BaCaAl$_{2}$ intermetallic (Cmcm); ML-r2SCAN meta-GGA; transverse sound speed 2.4 km/s